Surrogate-model predictions

| compound | symmetry | system | theory | result |
|---|---|---|---|---|
| rock-salt MgO | - | interstitial Sb atoms carrying total charge +3 | surrogate HSE06 | migration energy 2.17 eV |
| HfSiO4 | - | Lu interstitial with charge +3, zircon-type | estimated r2SCAN | migration barrier 0.8 eV |
| HfO2 | Pca21 | N in interstitial configuration, q = -1, polar orthorhombic | ML-estimated HSE06 | kinetic barrier to long-range diffusion 1.03 eV |
| SiC | - | -1 state of S_Si with a neighbouring V_Si, 3C | estimated r2SCAN | kinetic barrier to long-range diffusion 4.1 eV |